According to ML-DFT-r2SCAN, a dilute Co solute in fcc ruthenium has a dissolution energy from the elemental solute of 0.51 eV.

According to ML-DFT-r2SCAN, a dilute Al solute in tantalum [Im3̄m, #229] has a dissolution energy from the elemental solute of -0.41 eV.